Properties predicted by machine learning for possibly hypothetical materials.

- Mg(BH4)2 [Fddd], (001) surface, from the bulk band edges: ML-DFT-HSE06 valence band maximum below the vacuum level 8.7 eV
- intermetallic Yb3Cu2Pd2 [C2], V_Pd migration, path: the easiest: ML-r²SCAN on a learned potential's paths diffusion energy barrier 1.1 eV
- cesium silver magnesium sulfide (CsAgMgS2) [Cmme]: ML-DFT-HSE06 predicted band gap Eg 3.3 eV
- Co3SeS [R3]: ML-DFT-r2SCAN shear modulus 45 GPa
- Pt3Cr on amorphous ZrO2: ML-DFT-r2SCAN (remark: a learned potential made the glass; this method failed a lab check) Φm,eff 4.8 eV
- potassium rhodium sulfide (KRhS2) [R-3m]: ML-r²SCAN+rVV10 shear modulus 42 GPa
- amorphous Al0.63Ga0.37O1.286N0.143: ML-DFT-r2SCAN (remark: a learned potential made the glass) predicted energy gap including band tails 3.1 eV
- SiSe2O6 [P21/c]: ML-DFT-HSE06 optical permittivity ε_opt 3.1
- a-Si0.8Bi0.2O1.63N0.18/4H-SiC: ML-r²SCAN with hybrid band edges (remark: a learned potential made the glass; this method failed a lab check) ΔEc (insulator relative to the semiconductor) 1.5 eV
- GaC3N5(001) slab [P1]: ML-DFT-r2SCAN γ_surf 0.2 J/m^2
- film of IrSi3 on a-Al2O3, with 4.5 O/nm² at the interface: ML-DFT-r2SCAN (remark: a learned potential made the glass) ideal work of separation with unrelaxed surfaces 2.6 J/m^2
- Dy2CdPdO6 [P21/c]: ML-DFT-HSE06 formation enthalpy -2.2 eV per atom
- Tc3Ge2Fe4 [Immm]: ML-DFT-r2SCAN shear modulus 75 GPa
- Ba6Sr4La5Nb5O30 [Fm-3m]: ML-DFT-r2SCAN (remark: without LO-TO splitting) ω_max(Γ) 808 cm⁻¹
- PbPuO4 [F222]: ML-DFT-r2SCAN mh* 2.5 m₀
- Pb2Cr6ZnK3Br9F18(20-1) slab [C2], from the bulk band edges: ML-DFT-HSE06 valence band maximum below the vacuum level 7.1 eV
- potassium sodium titanium nitride (K3Na2Ti10N15) [P2]: ML-DFT-r2SCAN static relative permittivity 32
- In (101)/anti-rutile-structured Ti2N (110) interface: ML-r²SCAN+rVV10 (remark: this method failed a lab check) interface separation energy 2.6 J/m^2
- ScVPTe [R3m]: ML-DFT-r2SCAN formation enthalpy -1.1 eV per atom
- amorphous Cr (mass density 2.484 g cm⁻³): ML-r²SCAN+rVV10 (remark: a learned potential made the glass) formation energy per atom 0.4 eV per atom
- iron silicide (Fe13Si3) [Amm2], (102) surface: ML-DFT-r2SCAN γ_surf 2.3 J/m^2
- elemental manganese [P4132], Ni at infinite dilution: ML-DFT-r2SCAN E_sol relative to the pure solute element -0.4 eV
- praseodymium copper germanide (PrCu2Ge2) [I4/mmm], (101) surface: ML-DFT-r2SCAN work function 2.8 eV
- sodium carbodiimide [C2/m]: ML-DFT-r2SCAN r2SCAN electronic dielectric constant 2.7
- calcium fluoride bromide [P4/nmm], at T = 300 K: ML-DFT-r2SCAN lattice contribution to thermal conductivity in the isotopically pure limit 2.9 W m⁻¹ K⁻¹
- Fm-3m Mg2Sn(111) on P41212 SiO2(001): ML-r²SCAN+rVV10 (remark: this method failed a lab check) work of separation per unit area 1.8 J/m^2
- bismuth zirconium niobium oxide (BiZrNbO6) [P42nm]: ML-DFT-r2SCAN conduction-band effective mass 2.0 m₀
- NpK2C2S7 [P-1]: ML-r²SCAN+rVV10 mh* 4 m₀
- Hf6YSb [Pm-3], (210) surface: ML-DFT-PBEsol γ_surf 1.6 J/m^2
- intermetallic Au2PbZn [Fm-3m]: ML-DFT-r2SCAN predicted band gap Eg 0.0 eV
- YPtP [F-43m], P and Y on each other's sites, charge: 0: ML-DFT-r2SCAN formation energy of a pair of neighbouring anti-site defects 5.8 eV
- Dy8Cr7O32S [I222]: ML-r²SCAN+U shear modulus 50 GPa